# Properties predicted by machine learning for real and hypothetical materials

compound & symmetry & functional & elastic modulus c$_{12}$ [GPa] \\
\hline
TePtSe$_2$ & P1, No. 1 & ML-DFT (r2SCAN) & 20 \\
Ti$_4$GaInC$_2$ & P$\bar{6}$m2, No. 187 & ML-DFT (r2SCAN) & 71 \\
MgAg$_6$Sn$_3$Pd & P4/nmm, No. 129 & ML-DFT (r2SCAN) & 70 \\
Sr$_2$RhB$_2$ & C2/m, No. 12 & ML-r2SCAN+rVV10 & 23 \\
Sc$_2$GdPt$_7$Ge$_3$ & I$\bar{4}$m2, No. 119 & ML-DFT (r2SCAN) & 135 \\
SrCuCoF$_6$ & C2, No. 5 & ML-r2SCAN+U and HSE06 & 54 \\
BaLa4Y2Zr2Ag6 & Cm & ML-DFT (r2SCAN) & 38 \\
Sc$_2$Fe$_2$Se$_3$S$_3$ & Ibam, No. 72 & ML-r2SCAN+rVV10 & 29 \\
Zr6BS2 & C2/m & ML-DFT (r2SCAN) & 93 \\
Si$_5$Cu & C2/m, No. 12 & ML-DFT (r2SCAN) & 54 \\
Fe$_5$Mg$_7$ & I4mm, No. 107 & ML-DFT (r2SCAN) & 28 \\
La$_2$Pt$_4$SnGe$_3$ & P$\bar{4}$m2, No. 115 & ML-DFT (r2SCAN) & 80 \\